Estimates, from a fitted model

# ML-estimated volume per atom V₀ [Å³]; ML-estimated enthalpy of formation ΔH_f [eV/atom]
AmGa₂ 22, -0.65
ThCs₄Se₄ (P1̄, #2) 41, -1.66
Yb₁.₅Th₀.₅Ge₂Nb₃ 20, -0.56
Pa₂VP₆ 17.2, -0.95
AgUSeClO₅ 16.9, -1.83
UNi₃ (Pm3̄m, #221) 14.0, -0.29
HUN2 (I41/amd) 12.5, -1.08
K₂UPt₃O₆ 15.6, -1.73
PuNa₂Ge₄Ni₂O₁₃ 12.2, -2.10
U3H6C4O10 12.0, -1.80
UAlSi 19.5, -0.46
UMgO₃F₆ 15.1, -2.84
Pu3In 26, -0.44
Th₂Tl₀.₉₈Sn₀.₀₂ 30, -0.26
Li5NpO6 9.8, -2.52
Cs2KMnTh6N6 22, -1.27